{"compound": "Sr2Pd6SnP", "space_group": "R-3m", "method": "ML-DFT (r2SCAN)", "ωp [eV]": 3.11}
{"compound": "YIrSc", "space_group": "P-62m, no. 189", "method": "ML-DFT (r2SCAN)", "ωp [eV]": 2.41}
{"compound": "TaCoAs2", "space_group": "P6_3/mmc, no. 194", "method": "ML-DFT (r2SCAN)", "ωp [eV]": 3.10}
{"compound": "Mn4CoRu", "space_group": "P2/m, no. 10", "method": "ML-DFT (r2SCAN)", "ωp [eV]": 2.77}
{"compound": "La3Pd4Sn6", "space_group": "Pnma, no. 62", "method": "ML-DFT (r2SCAN)", "ωp [eV]": 2.65}
{"compound": "Mg5SiPt4", "space_group": "C2/m", "method": "ML-DFT (r2SCAN)", "ωp [eV]": 4.97}
{"compound": "Er5Pd2In4", "space_group": "Pbam, no. 55", "method": "ML-DFT (r2SCAN)", "ωp [eV]": 3.03}
{"compound": "V5Co4", "space_group": "P63/mcm", "method": "ML-DFT (r2SCAN)", "ωp [eV]": 2.19}
{"compound": "Co3Sn3As4", "space_group": "I4_1/amd, no. 141", "method": "ML-r2SCAN+rVV10", "ωp [eV]": 2.56}
{"compound": "La6Nd3Ag4Te10Se", "space_group": "Amm2, no. 38", "method": "ML-DFT (r2SCAN)", "ωp [eV]": 2.27}
{"compound": "La4TiCrAs5", "space_group": "C2/m, no. 12", "method": "ML-r2SCAN+rVV10", "ωp [eV]": 1.50}
{"compound": "Cu3ScSi8", "space_group": "P-1, no. 2", "method": "an ML model of the bands' velocities (r2SCAN, with PBEsol's spin-orbit correction)", "intraband plasma energy at the r2SCAN level [eV]": 2.95}
{"compound": "BaLa3Cu", "space_group": "Pm-3m, no. 221", "method": "ML-r2SCAN+rVV10", "ωp [eV]": 2.86}
{"compound": "Zr4NiCu", "space_group": "P4/mcc, no. 124", "method": "ML-DFT (r2SCAN)", "ωp [eV]": 2.62}
{"compound": "In4FeN2", "space_group": "Cmcm, no. 63", "method": "ML-DFT (r2SCAN)", "ωp [eV]": 2.59}
{"compound": "Ga4Fe3Co6Mo", "space_group": "I4/mmm", "method": "ML-DFT (r2SCAN)", "ωp [eV]": 3.37}
{"compound": "Sc3PbC", "space_group": "Pm-3m, no. 221", "method": "ML-DFT (r2SCAN)", "intraband plasma energy at the r2SCAN level [eV]": 3.02}
{"compound": "CdAl4B7", "space_group": "P-3m1", "method": "ML-DFT (r2SCAN)", "ωp [eV]": 6.46}
{"compound": "Eu4Cu2O", "space_group": "P-3m1", "method": "ML-DFT (r2SCAN)", "ωp [eV]": 1.67}
{"compound": "Ti4PdPt2W", "space_group": "C2/c, no. 15", "method": "ML-DFT (r2SCAN)", "ωp [eV]": 3.27}
{"compound": "FeNi15Ge4", "space_group": "R3m, no. 160", "method": "ML-DFT (r2SCAN)", "ωp [eV]": 2.52}
{"compound": "Na4Bi3", "space_group": "P6_3/mmc, no. 194", "method": "ML-DFT (r2SCAN)", "ωp [eV]": 3.05}
{"compound": "Y3Mg2Al6Si3Pd2", "space_group": "P4/mmm, no. 123", "method": "ML-DFT (r2SCAN)", "ωp [eV]": 3.43}
{"compound": "Hf4Ti3Pt5Se16", "space_group": "R3, no. 146", "method": "ML-r2SCAN+rVV10", "ωp [eV]": 1.19}
{"compound": "Zr3Cu8Sn3Ge2", "space_group": "P-31m, no. 162", "method": "ML-DFT (r2SCAN)", "ωp [eV]": 3.10}
{"compound": "LiNd3Sc5Tl5In3", "space_group": "P6_3/mcm, no. 193", "method": "ML-DFT (r2SCAN)", "ωp [eV]": 1.68}
{"compound": "Y4N3Te", "space_group": "P6_3/mmc, no. 194", "method": "ML-r2SCAN+rVV10", "ωp [eV]": 2.88}
{"compound": "Ba2RuAgC", "space_group": "P4/mmm, no. 123", "method": "ML-DFT (r2SCAN)", "ωp [eV]": 4.03}
{"compound": "LaIrZn2", "space_group": "Cmcm, no. 63", "method": "ML-DFT (r2SCAN)", "ωp [eV]": 3.95}
{"compound": "In5Ga2Ge4", "space_group": "C2/m", "method": "ML-DFT (r2SCAN)", "ωp [eV]": 4.42}
{"compound": "La6Sr2Ir", "space_group": "Immm, no. 71", "method": "ML-DFT (r2SCAN)", "ωp [eV]": 1.65}
{"compound": "Hf2AgSi2", "space_group": "P-4, no. 81", "method": "ML-DFT (r2SCAN)", "ωp [eV]": 2.75}